1. InNbPt2 (110) (space group No. 47): ML-r²SCAN γ_surf 1.46 J m-2